Estimates, from a fitted model

# ML-estimated volume per atom [Å³/atom]
AgF₆: 14.17
NaCd₀.₃Ti₁.₇S₄: 20.2
Tb6Nd4Se3O12: 16.85
Ti₀.₈Sn₀.₂O₂ (I4₁/amd, tetragonal): 11.14
TiZn3H6V6N9F7: 10.33
Ti₁₈ZnPd₁₂O₁₃: 12.49
RbNaEuTaO₅: 15.27
PbMoF₆: 15.50
TaICl₂F₆: 19.73
Pt0.3Pd0.7: 14.82
Na₅Hg₂I₄F₅: 23.0
Sr₂MgN₂: 19.21
Cs4Mn3P4O15: 16.92
YF5: 14.73
Hf₃Ti₂Se₇O₁₅: 15.38
Ca₂GeO₅: 14.21